Estimated by a model fitted to DFT

compound; symmetry; system; method; remark; result
monoclinic HfO2; -; complex of S at a site normally held by O and Cd at a site normally held by Hf at nearest-neighbour separation; surrogate HSE06; shallow levels aren't counted; transition level below conduction band (+2/0) 3.48 eV
wurtzite AlN; P63mc; Ga_Al substitution next to an extra, interstitial Mn atom; ML-predicted HSE06; shallow levels aren't counted; transition level below conduction band (0/-1) 0.18 eV